Calculated results with some random noise added

With approximate r2SCAN, we obtain for O-site F with an adjacent O vacancy [+1] in α-Al2O3 (remark: At the highest saddle the closed shell isn't the lowest electronic state) an energy barrier for diffusion (excluding formation) (in all three dimensions) of 5.08 eV.

Calculations on Pd in interstitial configuration, q = 0 in Ge (diamond-cubic) with approximate r2SCAN yield a migration barrier (in all three dimensions) of 0.05 eV.

With approximate r2SCAN, we obtain for S in interstitial configuration in charge state 0 in β-Ga2O3 a migration energy (along [0 1 0]) of 0.54 eV.

Calculations on Al on the Mg site paired with a Mg vacancy in charge state -1 in MgO (rock-salt) with approximate HSE06 yield a migration energy (in all three dimensions) of 2.03 eV.

With approximate HSE06, we obtain for interstitial Mo diffusion in Si2N2O in Cmc21 (orthorhombic, charge +2, unpaired electrons: 4) a migration barrier (along [0 0 1]) of 0.8 eV.

Calculations on vacancy-mediated Si_Ti (V_Ti partner) in the -4 charge state in TiO2 (anatase) with approximate r2SCAN yield a hopping barrier for long-range diffusion (along [1 0 0]) of 2.18 eV.

With approximate r2SCAN, we obtain for the -2 state of Cd on the Zn site paired with a Zn vacancy in ZnTe (zinc-blende) a diffusion barrier (in all three dimensions) of 2 eV.

Calculations on mobile interstitial Co carrying total charge 0 in GaP in F-43m (zinc-blende, unpaired electrons: 1) with approximate r2SCAN (remark: The search reached its limit of time before it had tried every likely hop, so a lower path is likelier than usual) yield a long-range migration barrier (in all three dimensions) of 0.29 eV.